Surrogate-model predictions

tetragonal Hf₃Si₂ (111)/orthorhombic CuTe (001) junction
functional: ML-predicted r2SCAN+rVV10
work of separation: 1.81 J/m²

Cmcm TaB(001) on P63/mmc Ru2B3(10-10)
functional: ML-predicted r2SCAN+rVV10
work of separation: 4.87 J/m²

orthorhombic InSbS₃ (001)/tetragonal Sr₃Ti₂O₇ (001) junction
functional: ML-predicted r2SCAN+rVV10
work of separation: 0.41 J/m²

cubic ScAl₃ (100)/orthorhombic V₂B₃ (010) junction
functional: ML-predicted r2SCAN+rVV10
work of separation: 5.07 J/m²

Ag (001)/Ti-ended 211 MAX-type Ti₂AlC (0001)
functional: ML-predicted r2SCAN+rVV10
remark: this method has passed no lab check, and failed one on pairs that react
work of separation: 3.36 J/m²

TaN (10-11) [P-6m2]/delafossite PtCoO₂ (01-12) junction
functional: ML-predicted r2SCAN+rVV10
work of separation: 4.02 J/m²

Ni (111)/fluorite-type CaF₂ (110)
functional: ML-predicted r2SCAN+rVV10
remark: this method failed a lab check: a work of adhesion's change between two substrates
work of separation: 0.59 J/m²

fcc Ni (100)/trigonal MgBr₂ (0001) junction
functional: ML-predicted r2SCAN+rVV10
remark: this method failed a lab check: work of separation
work of separation: 0.38 J/m²